Estimates only: a machine-learned model predicted what each named method would give, and no value below is a calculation or measurement. Some random noise has been added.

For the Cd (0001)/MoSi<sub>2</sub> (110) interface after the addition of an amount of nitrogen equivalent to 0.57 ML (remark: this method has passed no lab check, and failed one on pairs that react), the estimated r2SCAN+rVV10 impurity-modified work of separation is 1.1 J/m2.
When Ir (111) deposited over silicon at an areal density of 12.6 nm^-2 on Ni<sub>2</sub>B (101) (remark: this method has passed no lab check, and failed one on pairs that react) is treated with estimated r2SCAN+rVV10, the relaxed interfacial work of separation is 4.41 J/m2.
Checked the estimated r2SCAN+rVV10 interfacial work of separation (both surfaces relaxed, impurity retained by the one that binds it more strongly) for β-gallia-structured Ga<sub>2</sub>O<sub>3</sub> (100) covered first with 0.60 ML of oxygen and then with Cu (111) (remark: this method failed a lab check: a work of adhesion's change between two substrates) and got 0.7 J/m2.
In the estimated r2SCAN+rVV10 description of the interface between Bi (0001) and MgO (001) containing zirconium at a coverage of 1.00 ML (remark: this method failed a lab check: a work of adhesion's change between two substrates), the relaxed work of separation (impurity left on the energetically preferred surface) is about 0.3 J/m2.
Estimated r2SCAN+rVV10 relaxed interfacial work of separation for the Cr (110)/Ta<sub>2</sub>C (01-12) interface after the addition of 5.9e14 boron atoms per square centimetre (remark: this method has passed no lab check, and failed one on pairs that react): 4.93 J/m2.
The table lists the estimated r2SCAN+rVV10 work of separation (relaxed separated slabs minus the joined interface, per unit area, with the impurity on its preferred side) for the Rh (111)-on-ZnO (10-10) interface carrying sulfur at 0.62 monolayer coverage (remark: this method failed a lab check: a work of adhesion's change between two substrates) as about 0.45 J/m2.
For a system consisting of Cu (111) deposited over 10.7 atoms/nm² of hydrogen on MgF<sub>2</sub> (100) (remark: this method failed a lab check: a work of adhesion's change between two substrates), the estimated r2SCAN+rVV10 impurity-modified work of separation is 0.3 J/m2.
Next is Sb (0001) deposited over 0.89 ML of fluorine on TaN-terminated ε-TaN-structured TaN (11-21) (remark: not checked against measurements), where estimated DFT (r2SCAN) puts the work of separation (relaxed, with the impurity staying on whichever surface gives the lower energy) at 0.02 J/m2.
Estimated separation energy per unit area (after relaxation, impurity kept on the side that minimizes the energy) for V (110) on Y<sub>2</sub>O<sub>3</sub> (110) with an amount of nitrogen equivalent to 0.42 ML trapped beneath the film (remark: not checked against measurements) (estimated DFT (r2SCAN)): 1.4 J/m2.
